Rough figures, taken from calculations and perturbed at random

| crystal | system | theory | +2/+1 thermodynamic level (from VBM) [eV] |
|---|---|---|---|
| α-Al2O3 | lanthanum atom occupying an aluminum site | approximate HSE06 | 0.45 |